Estimates, from a fitted model

# ML-estimated band gap [eV]; ML-estimated Debye temperature Θ_D [K]; ML-estimated enthalpy of formation [eV/atom]; ML-estimated volume per atom [Å³]; ML-estimated static dielectric constant
Ba₂V₂(SeO₅)₃ 2.80 300 -1.9 14.64 11
ScNiSb₀.₈₅As₀.₁₅ 0.25 400 -1.0 18.28 21
K₂AgAs₀.₉₂P₀.₀₈ 1.29 180 -0.43 29.8 12
ruthenium zirconium oxide (Ru₀.₇Zr₀.₃O₂) (Pa3̄) 0.59 530 -1.9 10.55 25
Ga1.84Fe0.16O3 3.92 560 -2.2 10.59 13
Al₀.₉In₀.₁As₀.₅₆Sb₀.₄₄ 1.59 320 -0.40 25.8 12
OsSbO 1.11 380 -0.68 15.16 23
Ce2GeO5 3.15 380 -3.2 15.19 14
NaHgSbSe₃ 1.69 150 -0.50 27.0 24
gallium cadmium mercury sulfide (Ga₂Cd₀.₇Hg₀.₃S₄) 3.12 270 -0.8 22.4 10
Sr₂BP₂Cl (Pnma) 2.20 260 -1.3 25.5 11
TlSbAs₂S₆ 1.89 180 -0.24 24.5 33
Rb0.2Cs0.8CoCl3 3.41 170 -1.6 27.6 6.0
cobalt mercury vanadium sulfide (Co₀.₉₈Hg₀.₀₂VS) 0.10 410 -0.70 13.02 20
ZnTe₀.₁S₀.₉ 3.17 320 -1.0 20.5 9
ordered Cl₉.₅I₁.₅FeRb₃Sn₃ 2.25 150 -1.4 31.3 12